Surrogate-model predictions

We ran estimated r2SCAN+rVV10 on fcc Rh(110) on top of rhombohedral Ni3C(01-12) and found that its work of separation per unit area is 4.28 J/m².

When hexagonal Nb3Se4(10-10) on top of cubic Ta3Al2C(100) is calculated with estimated r2SCAN+rVV10, the work of separation per unit area is 2.34 J/m².

We ran estimated r2SCAN+rVV10 on cubic CoCr2O4(110) on top of cubic TlBr(110) and found that its work of separation per unit area is 0.67 J/m².

We ran estimated r2SCAN+rVV10 on orthorhombic FeAl6(001) on top of cubic Cs2SnCl6(111) (remark: this method failed a lab check: work of separation) and found that its work of separation per unit area is 1.06 J/m².

We ran estimated r2SCAN+rVV10 on Al(001) in contact with Sr-terminated SrVO3(001) (remark: this method has passed no lab check, and failed one on pairs that react) and found that its interface separation energy is 0.77 J/m².

When kagome CoSn(0001) on top of hexagonal Mg(10-10) is calculated with estimated r2SCAN+rVV10, the work of separation per unit area is 2.44 J/m².

When P6/mmm HfB2(11-20) on P21/c La2Si2O7(001) is calculated with estimated r2SCAN+rVV10 (remark: this method failed a lab check: work of separation), the work of separation per unit area is 1.73 J/m².

We ran estimated r2SCAN+rVV10 on hexagonal Cd(0001) on top of hexagonal Hf5Al3N(0001) and found that its work of separation per unit area is 2.17 J/m².

When fluorite-type NiSi2(111) on top of β-BaO2H2(001) is calculated with estimated r2SCAN+rVV10 (remark: this method failed a lab check: work of separation), the work of separation per unit area is 1.06 J/m².

We ran estimated r2SCAN+rVV10 on I4/mmm WSi2(101) on R-3m CuFeO2(01-12) (remark: this method failed a lab check: work of separation) and found that its work of separation per unit area is 1.89 J/m².

We ran estimated r2SCAN+rVV10 on I4/mmm Sr2ZnN2(110) on Fd-3m Lu2Ti2O7(110) and found that its work of separation per unit area is 1.36 J/m².

When stannite Cu2CdSnTe4(101) on top of zircon-type ZrSiO4(100) is calculated with estimated r2SCAN+rVV10, the work of separation per unit area is 0.43 J/m².